ML estimates for possibly hypothetical materials (not first-principles results):

Task: estimate the ML-HSE06 result for S on Be's site in BeAlBS4 (space group I-4) (remark: further charges may be stable).
Answer: transition level ε(0/+) measured from the VBM 0.94 eV

Task: estimate the ML-r2SCAN+rVV10 with HSE06 band edges result for the point defect Y(As) in As2SeS2 (space group P2_1/c) (remark: further charges may be stable).
Answer: transition level ε(0/+) measured from the VBM 0.18 eV